| crystal | space group | system | method | remark | result |
|---|---|---|---|---|---|
| ScGa2AlO6 | Pna21 | at 300 K | ML-r2SCAN | - | κ_lat without phonon-isotope scattering 4 W/m-K |
| AgRe gate electrode on a-SiO2 | - | - | ML-r2SCAN | a learned potential made the glass; this method failed a lab check | EWF 3.9 eV |
| ordered Mg0.8Zn0.2O | No. 12 | oxygen-site nitrogen (N_O), at the chemical potential limit most favorable to the defect | ML-r²SCAN with HSE06 band edges | further charges may be stable | formation energy (EF = Eg/2) 2.6 eV |
| Ti3Dy2Si4 (001) | No. 92 | - | ML-r2SCAN | - | surface formation energy 1.8 J m⁻² |